## Au₄Ca₃Mg₂Zn₂ (P3̄m1)
ML-r²SCAN results
shear elastic modulus: 18.8 GPa